Values estimated by a neural network for known or invented materials

When the Ta-Zn-Pd-Ru compound Ta2ZnPd2Ru (P-6m2) is calculated with ML-r2SCAN, the shear modulus is 61 GPa.
We ran ML-r2SCAN on the titanium gallium nitride Ti15Ga2N18 (Amm2) and found that its phonon-limited resistivity at 300 K is 55 μΩ cm.
When Fm-3m LiI(110) on 6H SiC(0001)B is calculated with ML-r2SCAN+rVV10 with HSE06 band edges, the valence offset (film less substrate) is -0.4 eV.
When HfSn15S32 (R-3m) is calculated with ML-r2SCANh, the electronic permittivity is 6.5.
When the a-Hf0.6Ga0.4O1.8/WSe2 monolayer interface is calculated with ML-r2SCAN with hybrid band edges (remark: a learned potential made the glass; this method failed a lab check), the electron barrier is 0.9 eV.
When the rubidium cadmium niobium oxide Rb2CdNb2O7 (I4/mmm) is calculated with ML-r2SCAN+rVV10, the energy of formation is -2.5 eV/atom.
We ran ML-r2SCAN+rVV10 on a-Hf28.1Si5Zr2.5O50.9N13.5 (remark: a learned potential made the glass) and found that its formation energy is -3.2 eV/atom.
We ran ML-r2SCAN on the gallium hafnium oxide GaHfO2 (P-3m1) and found that its estimated band gap is 0.0 eV.
We ran ML-r2SCANh on Ga3O3N (P-6) and found that its electronic permittivity is 3.6.
We ran ML-RPBE on the (010) surface of Cs4AgAu3 (Pmm2) and found that its adsorption energy of H by RPBE is 0.0 eV.
When the (110) surface of Pd2VAl (Fm-3m) is calculated with ML-r2SCAN, the adsorption energy of H by r2SCAN is -0.6 eV.
When the As (01-12)–h-BN monolayer interface is calculated with ML-r2SCAN+rVV10 with HSE06 band edges (remark: this method failed a lab check), the electron barrier is 3.3 eV.
We ran ML-r2SCAN+rVV10 with HSE06 band edges on Sr3GeO (010) on a Ba3V2O8 (0001) substrate and found that its valence offset (film less substrate) is 4.9 eV.
We ran ML-r2SCAN on the (321) surface of VMo4P3 (I4/mcm) and found that its work function is 4.4 eV.
We ran ML-PBEsol on Fe7Re9W5C14 (I-4m2) and found that its bulk modulus is 355 GPa.
We ran ML-r2SCAN on the (10-12) surface of PbBa3C2 (P63/mmc) and found that its work function is 2.2 eV.
We ran ML-r2SCAN on Ir4Cu3Er2RaRbS13 (Cmcm) and found that its mean lattice thermal conductivity with one isotope of each element at 300 K by the Boltzmann equation in r2SCAN is 2.7 W/(m K).
When Cs3La2YSe6 (C2/m) (temperature: 300) is calculated with ML-r2SCAN, the mean lattice thermal conductivity with one isotope of each element at 300 K by the Boltzmann equation in r2SCAN is 1.7 W/(m K).
When amorphous Al57Ta36Sr7 oxide is calculated with ML-r2SCAN+rVV10 (remark: a learned potential made the glass), the Young's modulus is 113 GPa.
When BaB2S4 (R-3) is calculated with ML-r2SCAN, the static permittivity is 8.
We ran ML-r2SCAN on Co and In on each other's sites in Co-In compound CoIn3 (P4_2/mnm) (charge: 0) and found that its energy to exchange two nearby atoms is 2.3 eV.
When vacancy-mediated N self-diffusion in barium indium nitride Ba4InN (Cmcm) (path: the easiest) is calculated with ML-r2SCAN on a learned potential's paths, the migration barrier is 1.5 eV.
We ran ML-r2SCAN on the calcium actinium zinc oxide Ca3Ac4Zn4O13 (P2_1/c) and found that its shear modulus is 50 GPa.
We ran ML-r2SCAN+U on TiCo2O4 (Fd-3m) and found that its energy of formation is -2.1 eV/atom.
When the Ni-Hg-Cu compound Ni9HgCu2 (P4/mmm) is calculated with ML-r2SCAN, the shear modulus is 73 GPa.
When La6As5Si (C2/m) is calculated with ML-PBEsol, the shear modulus is 36 GPa.
When the (100) surface of AgCo5S8 (F-43m) is calculated with an ML model of the study of adsorption in HSE06 (starting from r2SCAN's structures), the adsorption energy of H by HSE06 is -0.3 eV.
We ran ML-r2SCAN with HSE06 band edges on O substituting for Sb in half-Heusler NiYSb (remark: further charges may be stable) and found that its transition level above valence band (+1/0) is 0.1 eV.
When Pr3CI5 (P-1) is calculated with ML-r2SCAN+rVV10, the bulk modulus is 20 GPa.
When the (001) surface plane of barium copper phosphide BaCu2P2 (I4/mmm) is calculated with ML-r2SCAN, the work function is 1.4 eV.
We ran ML-r2SCAN+rVV10 on Tl3GdNd2C3Cl6 (P3m1) and found that its energy of formation is -1.4 eV/atom.
When Hf5Sn3 on diamond (110) is calculated with ML-r2SCAN with HSE06 band edges (remark: this method failed a lab check), the electron barrier is 4.3 eV.